Estimates, from a fitted model

# ML-estimated highest phonon frequency ω_max [cm^-1]
MnH4Pb2Br2O4 2490
NiSn3O6 721
Tl0.8K0.2GeAuS3 423
InZr4N3 527
GaNd2Mn3O8 652
HfPt2NF9 998
Sc8Ca9O24 699
Ca0.28Y0.09F2.72 847
SnAl3Cs8Na3F24 606
RuK2O3 693
Os6EuGe4 336
CeP6 510
NiAsS0.97O0.03 382
Br3Nd3O6Y2 593
Ga2GeSe 287
Ti2H3SeClO 1880